Surrogate-model predictions:

compound; theory; remark; modulus of elasticity [GPa]
amorphous Si0.57Li0.36B0.07O1.425; ML-r2SCAN+rVV10; a learned potential made the glass; 64
amorphous Si0.95Y0.05OxNy (N/(N+O) = 0.58); ML-r2SCAN+rVV10; a learned potential made the glass; 176
amorphous Ti0.65Zr0.26La0.09O1.955; ML-r2SCAN+rVV10; a learned potential made the glass; 123
Cu21Ta79 glass; ML-DFT (r2SCAN); "a learned potential made the glass; the modulus is about 15% above a fully relaxed glass's"; 132
amorphous B59Ca21Si20 oxide; ML-r2SCAN+rVV10; a learned potential made the glass; 52.7
amorphous Si0.68B0.25Mg0.07OxNy (N/(N+O) = 0.12); ML-r2SCAN+rVV10; a learned potential made the glass; 69
amorphous Ta0.54Nb0.33Ge0.13O2.435; ML-r2SCAN+rVV10; a learned potential made the glass; 78
amorphous Zn0.62In0.27Ti0.06Ga0.05O1.22; ML-r2SCAN+rVV10; a learned potential made the glass; 99
amorphous Te0.78Mg0.09Ge0.09Sn0.04O1.91; ML-r2SCAN+rVV10; a learned potential made the glass; 49.2
amorphous Te0.52Zr0.48O2; ML-r2SCAN+rVV10; a learned potential made the glass; 65
amorphous S73Ge15Zn9Zr3 oxide; ML-r2SCAN+rVV10; a learned potential made the glass; 45.3
amorphous Nb0.52Bi0.37Si0.11O2.075; ML-r2SCAN+rVV10; a learned potential made the glass; 60